Rough figures, taken from calculations and perturbed at random.

The approximate HSE result for the (0 0 1) in-plane migration barrier of migration of the Si interstitial in wurtzite beryllium oxide (P6_3mc, q=+4) (remark: In r2SCAN another form that isn't compact lies up to 0.5 eV below the one that the barrier counts from) is 2.2 eV.
For PtSi on Si(110), with segregated Te (remark: this method failed its lab check), approximate r2SCAN with HSE06 band edges gives the ΦBn as about 0.0 eV.
Approximate r2SCAN (VASP, relaxed) ΔSBH for electrons for B for Si in plane 1 (site 4, with 2 Ni and 2 Si as neighbours) at a contact of amorphous Ni0.50Si0.50 on Si, sample 4: about 0.12 eV.
The short answer is that the approximate r²SCAN bulk-to-interface segregation energy ΔE_seg (In0.5Ga0.5P bulk reference) for O_P at the In0.5Al0.5P/In0.5Ga0.5P(001) interface (1.55×10¹⁴ cm⁻²) is -0.86 eV.
Method: approximate PBE0; property: (1+/0) defect level above the top of the valence band; structure: a defect pair of an Al dopant on a Hf site and a Ta dopant on a Hf site in ordered Hf0.5Zr0.5O2 (Pc, alloy in an ordered configuration); value: 1.12 eV.
The approximate HSE number for the metastable (1+/0) defect level above the top of the valence band of a defect pair of H at an interstitial site and N at an interstitial site in m-hafnium oxide (remark: H_i–N_i can rearrange into a lower defect) is 1.25 eV.
With exchange and correlation described by approximate r²SCAN, the pair binding energy (positive = bound) for (Li_Ga–Li_Ga)^1- formed from Li_Ga^1- + Li_Ga^0 for a defect pair of a Li dopant on a Ga site and a Li dopant on a Ga site in gallium nitride (remark: the host may rearrange around Li_Ga–Li_Ga(-1)) is about 0.6 eV.
If you need the ΔEv (Sb2Te2Se relative to PbI2) for 1L-PbI2/1L-Sb2Te2Se (remark: this method failed a lab check: barrier for holes), approximate r2SCAN+rVV10 with HSE06 band edges gives 1.8 eV.
We report the approximate HSE06 + spin-orbit coupling ΔEv (Si0.9375Sn0.0625 relative to Si0.75Ge0.25) for the interface of Si1−xSnx (x = 0.0625) with Si1−xGex (x = 0.25), pseudomorphic on Si0.75Ge0.25(001) as -0.07 eV.
In this work, the vacancy–solute binding energy (positive values indicate attraction) for Ag-vacancy-assisted migration of Ag-site W in silver (remark: The lowest form has the vacancy as far from the guest as the definition allows, so they may repel, and be kept together only by the definition) at the approximate r²SCAN level is about 0.04 eV.
